Estimates, from a fitted model

# ML-estimated melting point [kelvin]; ML-estimated volume per atom [Å³]; ML-estimated enthalpy of formation ΔH_f [eV/atom]; ML-estimated highest phonon frequency [THz]
LuAgP2S6 | 1138, 21.6, -0.82, 17.4
K3PrBr6 | 914, 36.3, -2.13, 5.50
Nd(AlRh)2 | 1731, 18.07, -0.91, 10.8
O2Ca | 1671, 12.15, -2.26, 26.9
Cs2SiBr6 | 751, 34.7, -1.51, 11.4
Ti2AlH9C5 | 695, 9.25, -0.24, 79.5
Fe3In1.8Ga0.2Se2 | 1008, 18.60, -0.24, 9.02
HgI7Yb2 | 784, 41.4, -1.24, 4.99
Pr26Y9V8 | 1049, 30.3, -0.01, 5.34
Ag2GeS2Te | 901, 24.5, -0.24, 11.8
Zr0.02Ta0.98N0.94 | 2994, 10.80, -1.19, 19.2
SrFe4N3 | 1603, 12.57, -0.38, 19.1
TiGe | 1821, 16.14, -0.68, 10.0
Ca5MnF12 | 1373, 13.33, -4.02, 12.8
Na2FeI4 | 698, 35.4, -1.01, 6.39
Mn2V1.85P0.15O7 [C2/m] | 1367, 12.70, -2.32, 27.9